# Estimates from a network trained on simulations for materials that may not exist

ML-DFT-r2SCAN run on GaTi2N (R3m) finished: rms Fermi velocity ⟨v_F²⟩^(1/2) = 4.21 ×10⁵ m/s
ML-DFT-r2SCAN run on Zn4Rh4Sr3 (I-43m) finished: rms Fermi velocity ⟨v_F²⟩^(1/2) = 2.88 ×10⁵ m/s
ML-DFT-r2SCAN run on Al5Au2Sr (Immm) finished: rms Fermi velocity ⟨v_F²⟩^(1/2) = 8.6 ×10⁵ m/s
ML-DFT-r2SCAN run on Ir4Ni5Si4 (I4/m) finished: rms Fermi velocity ⟨v_F²⟩^(1/2) = 2.84 ×10⁵ m/s
ML-DFT-r2SCAN run on AlSnRh4Ti2 (P4/mmm) finished: rms Fermi velocity ⟨v_F²⟩^(1/2) = 3.30 ×10⁵ m/s
ML-DFT-r2SCAN run on PdSr3Ba (Pm-3m) finished: rms Fermi velocity ⟨v_F²⟩^(1/2) = 4.10 ×10⁵ m/s
ML-DFT-r2SCAN run on ScIr5 (Cmmm) finished: rms Fermi velocity ⟨v_F²⟩^(1/2) = 3.99 ×10⁵ m/s
ML-r2SCAN+rVV10 run on LaCu2Sb2O4S2 (I4/mmm) finished: rms Fermi velocity ⟨v_F²⟩^(1/2) = 3.05 ×10⁵ m/s